These calculated values have been blurred a little, so none is exact.

For Ni migration by the interstitial mechanism in HfSiO4 (I41/amd, zircon-type, charge 0), the migration barrier along [0 0 1] at the approximate r2SCAN level of theory is about 0.7 eV.
Note on the O–vacancy pair moving on the S sublattice in zinc-blende ZnS (net charge 0): migration energy (Em) for three-dimensional transport with approximate HSE06 is 2.95 eV.
Within approximate r2SCAN, the migration barrier along [0 1 0] for interstitial H diffusion in ordered crystalline ZnGaInO4 (singly positive) comes to about 0.1 eV.
When interstitial Mo diffusion in hexagonal BN (doubly positive, unpaired electrons: 2) is treated with approximate r2SCAN, the barrier to migration along the (0 0 1) plane is 1.7 eV.
If approximate HSE06 is used for interstitial Ni diffusion in diamond-cubic Si (net charge 0), the resulting migration energy (Em) for three-dimensional transport is 0.13 eV.
